ML estimates for possibly hypothetical materials (not first-principles results)

formula; space group; method; effective hole mass [mₑ]
MgCuF4; Cmc21; ML-DFT (r2SCAN); 17.1
CrCu3SiO8; P21/c; ML-r2SCAN+U; 7.4
CeTi2O6; C2/c; ML-DFT (r2SCAN); 2.87
Ge12H14O4Se; P21; ML-r2SCAN+rVV10; 2.03